Predictions of a model fitted to DFT for known or invented materials (not calculations)

With ML-r2SCAN meta-GGA, we obtain for Ga2NiB4Mo2 (Pbcm) a Q_LSP (−ε′/ε″) at 633 nm of 0.00.
With ML-r²SCAN+U, we obtain for the copper gallium vanadium oxide Cu3GaV4O14 (P1) a Debye velocity of 3.01 km/s.